Learned estimates of DFT results for materials that may not exist (not simulated directly):

| compound | space group | system | theory | remark | result |
|---|---|---|---|---|---|
| SmAlCr2Br10 | C2/c | - | ML-r2SCAN+U | - | mean electron effective mass 7.8 electron masses |
| glassy 49.7ZrO2-18.3Bi2O3-32ZnO (mol%) | - | - | ML-DFT-r2SCAN | a learned potential made the glass | static dielectric constant 23.3 |
| cubic antiperovskite Na3OCl | - | - | ML-DFT-r2SCAN | - | static dielectric constant 10.2 |
| Ni2CrIn4 | R-3m | (10-11) surface plane | ML-DFT-r2SCAN | - | adsorption energy of OH by r2SCAN -0.69 eV |
| glassy 79.6TiO2-10.5P2O5-9.9SrO (mol%) | - | - | ML-DFT-r2SCAN | a learned potential made the glass | static dielectric constant 19.8 |
| BaAg2SiSeS3 | P1 | - | ML-DFT-r2SCAN | - | electronic permittivity 5.84 |
| RuMn | Pnma | - | ML-DFT-r2SCAN | - | resistivity at 300 K 40.3 μΩ cm |
| Ba4PdAg | P4/mcc | - | ML-DFT-r2SCAN | - | bulk modulus 16.7 GPa |
| Y4Sc5Al4Au8 | Amm2 | - | ML-DFT-r2SCAN | - | shear modulus 37.3 GPa |
| Rb2Al2Si3S10 | P4_2/n | - | ML-r2SCAN+rVV10 | without LO-TO splitting | highest zone-center phonon frequency 632 cm⁻¹ |
| Cs3In7Ge6As4 | F-43m | - | ML-r2SCAN+rVV10 | - | bulk modulus 47.7 GPa |
| glassy Al0.93Mg0.07O0.586N0.586 | - | - | ML-r2SCAN with HSE06's shift | a learned potential made the glass; this method failed a lab check | predicted Tauc gap 4.05 eV |
| BaSr2Sn6Br18 | P-1 | - | ML-r2SCAN+rVV10 | - | formation energy -1.34 eV per atom |
| LiMn2O3 | P1 | (1 -1 1) surface plane, from the bulk band edges | ML-DFT-r2SCAN | - | ionization potential 4.04 eV |
| monolayer MoSi2N4 on RuO2(110) | - | - | ML-r2SCAN+rVV10 with HSE06 band edges | this method failed a lab check | electron barrier 1.49 eV |
| glassy 67.5SiO2-27.2Al2O3-5.3Ta2O5 (mol%) | - | - | ML-DFT-r2SCAN | a learned potential made the glass | formation energy -2.98 eV/atom |